Predictions of a model fitted to DFT for known or invented materials (not calculations):

With an ML model of the study of adsorption in HSE06+D4 (starting from r2SCAN's structures), we obtain for the (221) F5K3 surface in Cmmm an adsorption energy of OH by HSE06+D4 of 1.53 eV.